Estimates, from a fitted model

Columns: ML-estimated elastic constant C12 [GPa]; ML-estimated Young's modulus [GPa]; ML-estimated formation enthalpy [eV per atom]
Cs3AgCl4 12.1, 19.2, -1.90
InS4Ta 23.0, 57, -0.90
AlIn3Ga3P4As3 48.5, 98, -0.44
Fe2.925Ca0.081Mn0.0014Mg0.0676Al1.9Si3O12 111, 235, -2.76
Be2C0.4N0.6 38.1, 445, -0.75
AgCl6Rb2Sb (Fm-3m) 19.9, 22.7, -1.45
B2CRh2Y 181, 160, -0.61
Pd3Si (Fm-3m) 154, 161, -0.62
O7Pr2Ti2 (Fd-3m) 128, 234, -3.62
Nb3Rh0.01Cu0.99 109, 187, 0.00
Sc0.92Zr0.08 (Fm-3m) 41.5, 77, -0.12
C2Hf (Pa-3) 131, 309, -0.42
Mo3Sb3.09Te3.91 49.9, 113, -0.23
Li0.75K0.25I 10.7, 22.0, -1.49
Mg2Si7Y8 43.0, 143, -0.81
Ba0.7Sr0.3BrF 23.8, 51, -3.45
Pd0.98Au0.02 170, 131, -0.02
KLiO4W 21.2, 33.3, -2.38
Zn0.25Mg0.75F2 83, 128, -3.58
Ni0.82Pt0.18 166, 218, -0.07
ZnGe 38.3, 91, 0.01
Sb0.94Ga0.06 26.6, 56, -0.02
C2CaO6Zn 85, 112, -2.10
LaYbGa2Ag 33.5, 73, -0.56
F7LiS 7.4, 19.3, -2.12
InP0.45As0.55 (F-43m) 49.2, 78, -0.33
Ba3Dy2O8Sn3 59, 89, -2.71
O7Tb2Zr2 106, 231, -3.84
Fe0.9Co0.1 132, 200, -0.02
CuSi 80, 157, -0.04
Br2O6Sr 22.7, 41.7, -0.82
Al3Sc0.29Hf0.71 65, 186, -0.43